Estimates, from a fitted model

For each compound: ML-estimated thermal conductivity κ [W/(cm K)]; ML-estimated heat of formation [eV/atom]
EuN2O4 = 0.0217 -1.3
Bi2Sn3PtO8 = 0.0186 -1.6
Mo7N3 = 0.208 -0.25
SmAl8Fe4 = 0.140 -0.38
NiCuS = 0.071 -0.33
C4P3Br11 (R3, rhombohedral) = 0.0175 -0.09
GaO = 0.201 -2.0
Rb3Hf2P5S18 = 0.0094 -0.9
Cu3NbBi3.37Te0.63 (P-43m, cubic) = 0.081 -0.03
CsAlS2 = 0.0149 -1.6
CaPdSb = 0.223 -1.0
SrAg2SnSe4 = 0.00494 -0.78
Er6ZrAl10P2O31 = 0.0263 -3.5
CuAgSO = 0.0095 -0.42
Sr3MgTa2O9 = 0.0298 -3.3
AgSbSeCl2 = 0.00400 -0.60